A fitted model's guesses for possibly hypothetical materials:

Task: estimate the ML-r2SCAN + spin-orbit coupling result for NaScTe₂ (space group R3̄m).
Answer: spin-splitting parameter α of the conduction band 0.000 eV Å

Task: estimate the ML-r2SCAN + spin-orbit coupling result for O₆Sn₂SrZn (space group P4₂/nmc).
Answer: spin-splitting parameter α of the conduction band 0.000 eV Å

Q: What does ML-r2SCAN + spin-orbit coupling give for Ga₂Se₅ (space group Cc)?
A: The spin-splitting parameter α of the conduction band is 0.178 eV Å.

Q: What does ML-r2SCAN + spin-orbit coupling give for C₁₂H₁₂IFN₂O₃ (space group P1̄)?
A: The spin-splitting parameter α of the conduction band is 0.000 eV Å.

Q: What does ML-r2SCAN + spin-orbit coupling give for Br₃PRh₂Sr₆ (space group C2/m)?
A: The spin-splitting parameter α of the conduction band is 0.000 eV Å.

Q: What does ML-r2SCAN + spin-orbit coupling give for potassium sulfocyanate (space group Pnma)?
A: The spin-splitting parameter α of the conduction band is 0.000 eV Å.

Task: estimate the ML-r2SCAN + spin-orbit coupling result for Ac₂O₅Tc (space group I4/m).
Answer: spin-splitting parameter α of the conduction band 0.000 eV Å

Q: What does ML-r2SCAN + spin-orbit coupling give for Al2TeS2 (space group I41md)?
A: The spin-splitting parameter α of the conduction band is 0.169 eV Å.

Q: What does ML-r2SCAN + spin-orbit coupling give for InAlTe3 (space group P21/c)?
A: The spin-splitting parameter α of the conduction band is 0.000 eV Å.

Q: What does ML-r2SCAN + spin-orbit coupling give for MnNa₆PSe₅ (space group P2₁/c)?
A: The spin-splitting parameter α of the conduction band is 0.000 eV Å.

Q: What does ML-r2SCAN + spin-orbit coupling give for BiCl₅O₁₅Rb₂ (space group Aem2)?
A: The spin-splitting parameter α of the conduction band is 0.253 eV Å.

Task: estimate the ML-r2SCAN + spin-orbit coupling result for AuO₄Sc (space group P2/c).
Answer: spin-splitting parameter α of the conduction band 0.000 eV Å

Task: estimate the ML-r2SCAN + spin-orbit coupling result for Bi₂Cd₃Ge₃O₁₂ (space group Ia3̄d).
Answer: spin-splitting parameter α of the conduction band 0.000 eV Å

Q: What does ML-r2SCAN + spin-orbit coupling give for O₁₈Rb₂Te₄U₃ (space group P1̄)?
A: The spin-splitting parameter α of the conduction band is 0.000 eV Å.

Q: What does ML-r2SCAN + spin-orbit coupling give for STe₂Y₂ (space group R3̄m)?
A: The spin-splitting parameter α of the conduction band is 0.000 eV Å.

Q: What does ML-r2SCAN + spin-orbit coupling give for BaCaO₇Ta₂ (space group Cmc2₁)?
A: The spin-splitting parameter α of the conduction band is 0.107 eV Å.

Task: estimate the ML-r2SCAN + spin-orbit coupling result for K₃LaO₈P₂ (space group P3̄m1).
Answer: spin-splitting parameter α of the conduction band 0.000 eV Å

Task: estimate the ML-r2SCAN + spin-orbit coupling result for HgLi₂Te₂ (space group I4̄2d).
Answer: spin-splitting parameter α of the conduction band 0.163 eV Å

Q: What does ML-r2SCAN + spin-orbit coupling give for aminosuccinic acid (space group P2₁)?
A: The spin-splitting parameter α of the conduction band is 0.021 eV Å.

Task: estimate the ML-r2SCAN + spin-orbit coupling result for Au₇CaGd₇O₁₈Te (space group R3̄m).
Answer: spin-splitting parameter α of the conduction band 0.000 eV Å

Q: What does ML-r2SCAN + spin-orbit coupling give for HfLa₂O₅ (space group C2/c)?
A: The spin-splitting parameter α of the conduction band is 0.000 eV Å.

Q: What does ML-r2SCAN + spin-orbit coupling give for Ag₂Br₂Cl₄Se (space group I4/mmm)?
A: The spin-splitting parameter α of the conduction band is 0.000 eV Å.

Task: estimate the ML-r2SCAN + spin-orbit coupling result for Li3Si2Bi9Cl6O16 (space group P2/c).
Answer: spin-splitting parameter α of the conduction band 0.000 eV Å

Q: What does ML-r2SCAN + spin-orbit coupling give for Sr3SnI2 (space group Pnnm)?
A: The spin-splitting parameter α of the conduction band is 0.000 eV Å.